Surrogate-model predictions

| Formula | Functional | Remark | Work of separation [J m-2] |
|---|---|---|---|
| orthorhombic BiTaO4 (010) with a rhombohedral La4Ti3O12 (0001) overlayer | estimated r²SCAN+rVV10 | - | 1.14 |
| B3 AlSb (110) with a cubic HfO2 (110) overlayer | estimated r²SCAN+rVV10 | - | 1.35 |
| D03 Fe3Si (110) with a C15 PrPt2 (111) overlayer | estimated r²SCAN+rVV10 | - | 3.24 |
| hexagonal YB2 (10-11) with an orthorhombic Pt2Ge3 (100) overlayer | estimated r²SCAN+rVV10 | - | 2.79 |
| tetragonal Cu2CdSiTe4 (001) with a C15 PrPt2 (100) overlayer | estimated r²SCAN+rVV10 | this method failed a lab check: work of separation | 1.71 |
| P4/nmm AgLaOS(001) on Pm-3m BaSnO3(110) | estimated r²SCAN+rVV10 | - | 1.01 |
| orthorhombic Cs2S3 (010) with a tetragonal BaCu2O2 (001) overlayer | estimated r²SCAN+rVV10 | - | 0.76 |
| P212121 BaSiO3(001) on I41/a SrMoO4(101) | estimated r²SCAN+rVV10 | - | 0.66 |
| Cmcm TiSi2(010) on Fm-3m DyH2(110) | estimated r²SCAN+rVV10 | - | 2.27 |
| cubic LaRh2 (100) with a cubic PtSn2 (111) overlayer | estimated r²SCAN+rVV10 | - | 2.45 |
| Pt(111) on HfSiO4(100) (zircon structure) | estimated r²SCAN+rVV10 | this method failed a lab check: a work of adhesion's change between two substrates | 1.03 |
| monoclinic Te2O5 (001) with a L12 Ni3Si (110) overlayer | estimated r²SCAN+rVV10 | this method failed a lab check: work of separation | 1.68 |
| cubic GaP (100) with a B2 TbZn (100) overlayer | estimated r²SCAN+rVV10 | this method failed a lab check: work of separation | 3.29 |
| monoclinic MoTe2 (001) with a hexagonal Ho (0001) overlayer | estimated r²SCAN+rVV10 | - | 1.98 |
| B2 NdHg (110) with a body-centered cubic Nb (110) overlayer | estimated r²SCAN+rVV10 | - | 2.61 |
| orthorhombic MoO3 (100) with a full-Heusler Co2MnAl (110) overlayer | estimated r²SCAN+rVV10 | this method failed a lab check: work of separation | 1.85 |